Approximate values from a learned model:

Cd2 Hg1 Se1 Te2 (Cmc2$_1$), $\mathrm{In_{Cd}}$ center
functional: ML-HSE06
remark: further charges may be stable
transition level above valence band (+1/0): 1.01 eV

orthorhombic CaBr$_2$(100) deposited on rhombohedral RbErS$_2$(0001), lattice match 2
functional: ML-r2SCAN+rVV10
remark: this method failed a lab check
work of separation: 0.13 J/m²

Ag1 Ba1 Na1 Si1 Te4 (R3)
functional: ML-HSE06 with spin-orbit coupling
estimated band gap: 1.53 eV

Ta3Mg on amorphous Al2O3
functional: ML-r²SCAN
remark: a learned potential made the glass
unrelaxed work of separation: 2.03 J/m²